Estimated by a model fitted to DFT

* NbGa₃(101) [I4/mmm]/BaSrTi₂O₆(110) [I4mm] [perovskite (100)] interface: ML-r²SCAN+rVV10 (remark: this method failed a lab check: work of separation) work per unit area to separate the interface into two free surfaces 1.38 J/m2
* I4/m Ti4O5(101) on P6/mmm NbB2(10-11): ML-r²SCAN+rVV10 work per unit area to separate the interface into two free surfaces 2.94 J/m2
* P6/mmm YSi2(10-11) on C2/m Al2O3(100): ML-r²SCAN+rVV10 (remark: this method failed a lab check: work of separation) work per unit area to separate the interface into two free surfaces 0.34 J/m2
* P-6m2 NbN(10-11) on Fd-3m LiGa(111): ML-r²SCAN+rVV10 work per unit area to separate the interface into two free surfaces 2.48 J/m2